K (110)/PdCoO2 (01−12) interface | ML-r2SCAN+rVV10 (remark: this method failed a lab check) | ideal work of separation (W_sep) 1.48 J m⁻²
Ru(0001) on V-ended V3Si(111) (A15 structure) | ML-r2SCAN+rVV10 (remark: this method failed a lab check) | ideal work of separation (W_sep) 4.93 J m⁻²
Sr (111)/NbN (001) interface | ML-r2SCAN+rVV10 (remark: this method failed a lab check) | ideal work of separation (W_sep) 1.24 J m⁻²
Pb(111) on AlF3(11−20) (rhombohedral trifluoride structure) | ML-r2SCAN+rVV10 (remark: this method failed a lab check) | ideal work of separation (W_sep) 0.20 J m⁻²
La(111) on LiF(110) (rock salt structure) | ML-r2SCAN+rVV10 (remark: this method failed a lab check) | ideal work of separation (W_sep) 0.64 J m⁻²
Pt (111)/Zr-terminated CaZrO3 (010) interface | ML-r2SCAN+rVV10 (remark: this method failed a lab check) | ideal work of separation (W_sep) 1.55 J m⁻²
Cu3Au (111)/KBr (001) interface | ML-r2SCAN+rVV10 (remark: this method failed a lab check) | ideal work of separation (W_sep) 0.42 J m⁻²
Pt (001)/La2O3 (0001) interface | ML-r2SCAN+rVV10 (remark: this method failed a lab check) | ideal work of separation (W_sep) 1.46 J m⁻²
Fe (110)/C54-structured TiSi2 (010) interface | ML-r2SCAN+rVV10 (remark: this method failed a lab check) | ideal work of separation (W_sep) 3.91 J m⁻²
Rh (111)/VB (101) interface | ML-r2SCAN+rVV10 (remark: this method failed a lab check) | ideal work of separation (W_sep) 4.97 J m⁻²
Ir (111)/YF3 (111) interface | ML-r2SCAN+rVV10 (remark: this method failed a lab check) | ideal work of separation (W_sep) 0.63 J m⁻²
Ru(0001) on Y-ended YB2(11−21) (aluminium diboride structure) | ML-r2SCAN+rVV10 (remark: this method failed a lab check) | ideal work of separation (W_sep) 3.28 J m⁻²
CoAl (110)/HfSiO4 (101) interface | ML-r2SCAN+rVV10 (remark: this method failed a lab check) | ideal work of separation (W_sep) 1.36 J m⁻²
TiN(001) on CaTiO3(100) (orthorhombic perovskite structure) | ML-r2SCAN+rVV10 (remark: this method failed a lab check) | ideal work of separation (W_sep) 1.38 J m⁻²
Ag (001)/RhSi (110) interface | ML-r2SCAN+rVV10 (remark: this method failed a lab check) | ideal work of separation (W_sep) 2.14 J m⁻²
CoAl (110)/IrO2 (101) interface | ML-r2SCAN+rVV10 (remark: this method failed a lab check) | ideal work of separation (W_sep) 3.34 J m⁻²